# Approximate values from a learned model for materials that may not exist

tetragonal PdO<sub>2</sub> in P4<sub>2</sub>/mnm, No. 136; ML-r2SCAN meta-GGA; static dielectric constant 21.1
triclinic NiSeO<sub>2</sub> in P1, No. 1; ML-r2SCAN+U and HSE06; static dielectric constant 8.0
Mg3Ti4Mo3O20 in P2/c; ML-r2SCANh; static dielectric constant 34.4
tetragonal Co<sub>2</sub>ZnO<sub>4</sub> in I4<sub>1</sub>/amd, No. 141; ML-HSE06 hybrid DFT; static dielectric constant 9.0
monoclinic Ca<sub>2</sub>Ba<sub>2</sub>ClF<sub>7</sub> in P2<sub>1</sub>/m, No. 11; ML-r2SCAN meta-GGA; static dielectric constant 10.1
monoclinic BiLiS<sub>4</sub> in C2/c, No. 15; ML-r2SCAN and r2SCAN+rVV10; static dielectric constant 23.8
La3In3Ga2Se8 in P1; ML-r2SCAN meta-GGA; static dielectric constant 31.0
CaMgTe2 in P3m1; ML-r2SCAN and r2SCAN+rVV10; static dielectric constant 9.0
orthorhombic Ti<sub>3</sub>O<sub>3</sub>N<sub>2</sub> in Cmcm, No. 63; ML-r2SCAN meta-GGA; static dielectric constant 40.5
trigonal SnPb<sub>3</sub>O<sub>8</sub> in P-3, No. 147; ML-r2SCANh; static dielectric constant 15.1
cubic Cr<sub>4</sub>Mn<sub>3</sub>LuO<sub>12</sub> in Im-3, No. 204; ML-r2SCAN+U and HSE06; static dielectric constant 20.6
tetragonal CsRbZnTiO₄ in I4̄, tetragonal; ML-r2SCAN meta-GGA; static dielectric constant 9.6
triclinic Sc<sub>2</sub>SrO<sub>4</sub> in P-1, No. 2; ML-HSE06 hybrid DFT; static dielectric constant 17.1
trigonal HfNiTeO<sub>6</sub> in P-31c, No. 163; ML-r2SCAN+U and HSE06; static dielectric constant 13.3
monoclinic Na₂RhCl·H₂O in P2₁, monoclinic; ML-r2SCAN and r2SCAN+rVV10; static dielectric constant 7.6
MgTi4O9 in P4/n; ML-r2SCAN+U, with HSE06's ε∞; static dielectric constant 15.3
rhombohedral Ta<sub>4</sub>Ti<sub>2</sub>Ba<sub>7</sub>Se<sub>21</sub> in R-3m, No. 166; ML-r2SCAN meta-GGA; static dielectric constant 55.5
KCa3SbO6 in R-3c; ML-r2SCAN meta-GGA; static dielectric constant 12.2
tetragonal ordered Hf<sub>0.5</sub>Zr<sub>1.5</sub>RuO<sub>6</sub> in P-4, No. 81; ML-r2SCAN meta-GGA; static dielectric constant 37.3
orthorhombic WNa<sub>2</sub>CO<sub>6</sub> in Imm2, No. 44; ML-r2SCAN meta-GGA; static dielectric constant 6.7
ScAl2N3 in Amm2; ML-r2SCANh; static dielectric constant 10.3
CaSn3S4 in R3; ML-r2SCANh; static dielectric constant 25.9
Be2PN3 in Cc; ML-r2SCAN meta-GGA; static dielectric constant 8.3
monoclinic ordered Sr<sub>0.5</sub>Ca<sub>1.5</sub>Al<sub>0.75</sub>Ga<sub>0.25</sub>MoO<sub>6</sub> in C2/m, No. 12; ML-r2SCAN+U and HSE06; static dielectric constant 29.6